Rough figures, taken from calculations and perturbed at random

At the approximate HSE06 hybrid DFT level, a Mg–Mg defect pair (Mg_Hf–Mg_Hf) in o-HfO2 [Pca2_1, no. 29] (remark: the host may rearrange around Mg_Hf–Mg_Hf(0); the host may rearrange around Mg_Hf(0)) shows a complex binding energy (positive means attraction) for Mg_Hf[0] + Mg_Hf[0] -> (Mg_Hf-Mg_Hf)[0] of 1.71 eV.